Formula & Functional & γ$_{int}$ [J m⁻²] \\
\hline
Ni$_3$Si on a ZnSe(001) substrate & ML-DFT (r2SCAN) & 1.52 \\
ScPd2Ga on 6H-SiC(0001) & ML-DFT (r2SCAN) & 1.45 \\
HfGe$_2$ on an In$_2$AsP(110) substrate & ML-DFT (r2SCAN) & 0.40 \\
BaSi$_6$ on an AlGaSb$_2$(110) substrate & ML-DFT (r2SCAN) & -0.25 \\
ScNiSi on an AlSb(001) substrate & ML-DFT (r2SCAN) & 0.66 \\
ZrPt$_3$ on an InP(110) substrate & ML-DFT (r2SCAN) & 0.81 \\
VPd$_3$ on an AlGaAs$_2$(001) substrate & ML-DFT (r2SCAN) & 0.27 \\
ZrSi on a Ge(111) substrate & ML-DFT (r2SCAN) & 0.59 \\
HfGe$_2$ on an AlGaN$_2$(10$\bar{1}$0) substrate & ML-DFT (r2SCAN) & 0.55 \\
TaB on an InAlAs$_2$(001) substrate & ML-DFT (r2SCAN) & 2.01 \\
Ru2B3 on Ge(110) & ML-DFT (r2SCAN) & 1.15 \\
YPt$_2$ on a ZnO(0001) substrate & ML-DFT (r2SCAN) & -2.30 \\